Calculated results with some random noise added

- m-hafnium oxide, zirconium–vacancy defect pair (Zr_Hf–V_O): approximate hybrid DFT (HSE06) (+2/+1) level relative to the valence band maximum 3.6 eV